Surrogate-model predictions

formula, symmetry, system, method, remark, result
zinc-blende GaP, F-43m, W in place of one Ga atom paired with a F_i interstitial, estimated HSE06, shallow levels aren't counted, 0/-1 level below the conduction band minimum 0.44 eV
zinc-blende ZnSe, -, interstitial Ti atom with charge +1, estimated HSE06, -, hopping barrier for long-range diffusion 1.3 eV
silicon, -, nearest-neighbour pair of an interstitial Co atom and the Co interstitial, ML-predicted HSE06, -, binding energy associated with Co_i(0) + Co_i(0) → Co_i–Co_i(0) 0.52 eV
anatase TiO2, -, C occupying one O site as a nearest neighbour of the Mg_Ti substitutional defect, ML-estimated HSE06, shallow levels aren't counted, (-1/-4) level measured from the valence band maximum 3.62 eV
wurtzite GaN, -, N-on-Ga substitution directly beside O occupying one N site, ML-HSE06, -, energy gain upon N_Ga(+1) + O_N(+1) → N_Ga–O_N(+2) 0.3 eV
monoclinic HfO2, P21/c, extra Li atom between lattice sites in the first coordination shell of F at an interstitial site, ML-HSE06, -, binding energy of the pair in charge state 0 0.67 eV
cubic Sc2O3, Ia-3, Mn_Sc-Cl_i pair, ML-predicted HSE06, -, binding energy with pair and constituents neutral 1.29 eV
bixbyite Y2O3, -, Ga_Y-Ge_Y complex, estimated HSE06, shallow levels aren't counted, E(+1/-1) − E_VBM 3.7 eV